Estimates, from a fitted model

Columns: ML-estimated lattice constant c [angstroms]; ML-estimated thermal conductivity [W/(m K)]
NdFeSi3 (I4mm) = 10.00, 16.0
Ga9K2S11 (R-3c) = 18.32, 2.32
TiSeO (P4/nmm) = 5.99, 4.41
InTaS2 (P-6m2) = 10.10, 11.6
Ni2GdO2C (I4/mmm) = 8.96, 11.3
ReNaO2F4 (P-421m) = 9.61, 1.50
Pd2SnCo (I4/mmm) = 5.60, 39.4
Cu0.9894Ni0.0306Pd1.016Cd1.964 (P63/mmc) = 6.21, 95
RhFeF6 (R-3m) = 17.54, 3.71
CrGdGe3 (P63/mmc) = 5.88, 4.58
Bi0.9Te0.1Pd (P63/mmc) = 8.79, 13.4
CrPdP (P-62m) = 3.670, 4.52
CuRh4IrSc2B2 (P4/mbm) = 3.686, 14.7
V2MnNa2O7 (P-421m) = 6.14, 1.76
Bi8Al2Ca4NaBr3O18 (P42nm) = 7.84, 1.09
W3CoFeO8 (P63mc) = 10.27, 4.57